Estimates, from a fitted model

For each compound: ML-estimated electrical resistivity [μΩ·cm]; ML-estimated Young's modulus [GPa]; ML-estimated shear modulus [gigapascals]
Ir₂Cu₂S₇, 294, 121, 47
NdSc3B, 86, 88, 35
MgY₂C, 73, 78, 31
IrSb₂Ti₅, 213, 158, 59
NdAl₀.₇₇Si₁.₂₃, 53, 130, 53
MnTiGe₃, 114, 183, 74
Ni₀.₉₆Rh₀.₀₄, 6.7, 219, 80
MnYO, 141, 165, 67
RuTi₃C₂, 61, 293, 120
Ho₄Sb₆Pd₇, 69, 85, 30
TmCaB₇, 43.2, 264, 110
Hf₄OPd₂, 282, 138, 50
Cu₃LaGe, 34.6, 110, 41
LiHfGe, 87, 149, 62
Ni0.3Co0.7, 6.3, 218, 80
NbGa₀.₁₉₂₈C₀.₇₇₁₂, 78, 330, 140